Surrogate-model predictions

crystal; method; remark; work of separation [J/m²]
Cu₃Au(111)/Ag₃Sn(100) interface; ML-estimated r2SCAN+rVV10; -; 2.2
P42/mnm IrO2(110) on P213 RhSi(100); ML-estimated r2SCAN+rVV10; -; 2.5
LaSF(001)/LiF(100) interface; ML-estimated r2SCAN+rVV10; -; 0.2
Fm-3m K2PdCl6(110) on F-43m AlAs(110); ML-estimated r2SCAN+rVV10; -; 0.8
I4/mmm HfH2(101) on I41/amd LuPO4(110); ML-estimated r2SCAN+rVV10; this method failed a lab check: work of separation; 1.1
Ti₃Se₄(101̄0)/Nb₅Se₄(100) interface; ML-estimated r2SCAN+rVV10; -; 1.6
ferroelectric orthorhombic HfO₂(100)/MgSiN₂(010) interface; ML-estimated r2SCAN+rVV10; -; 3
Pnma TiB(001) on P63/mmc Sm(0001); ML-estimated r2SCAN+rVV10; -; 3.2
WSi₂(110)/cubic TaN(100) interface; ML-estimated r2SCAN+rVV10; -; 3.2
WSi₂(001)–Au(111) interface; ML-estimated r2SCAN+rVV10; this method has passed no lab check, and failed one on pairs that react; 2.6
TaRu(111)/YMg(110) interface; ML-estimated r2SCAN+rVV10; -; 3.5
4H-type SiC(101̄0)–Au(111) interface; ML-estimated r2SCAN+rVV10; this method failed its lab check; 2.5
P6222 NbGe2(10-11) on C2/m As2Te3(001); ML-estimated r2SCAN+rVV10; this method failed a lab check: work of separation; 1.2
BiNbO₄(110)/LaNbO₄(110) interface; ML-estimated r2SCAN+rVV10; -; 1.1
Sn₂S₃(001)/SnTe(111) interface; ML-estimated r2SCAN+rVV10; -; 0.3
Pm-3m RuAl(111) on Fm-3m Au(110); ML-estimated r2SCAN+rVV10; -; 3.5
Ta₂C(0001)/MgF₂(101) interface; ML-estimated r2SCAN+rVV10; this method failed a lab check: work of separation; 1.2
CsPbCl₃(100)/rhombohedral MoS₂(0001) interface; ML-estimated r2SCAN+rVV10; -; 0.3
WO₃(010)–Tl(0001) interface; ML-estimated r2SCAN+rVV10; this method failed a lab check: a work of adhesion's change between two substrates; 0.6
Pnma GeSe(100) on P4/nmm SnO(001); ML-estimated r2SCAN+rVV10; -; 0.3
YB₂(101̄0)/ZnO(0001)A interface; ML-estimated r2SCAN+rVV10; this method failed a lab check: work of separation; 3.8
Cmcm La3TaO7(110) on I-42d CuGaSe2(101); ML-estimated r2SCAN+rVV10; -; 1.1
P-6m2 TaN(10-10) on P-3m1 SrZn2P2(0001); ML-estimated r2SCAN+rVV10; this method failed a lab check: work of separation; 0.7
R-3m RbHoO2(0001) on Pm-3m BaZrO3(100); ML-estimated r2SCAN+rVV10; -; 0.4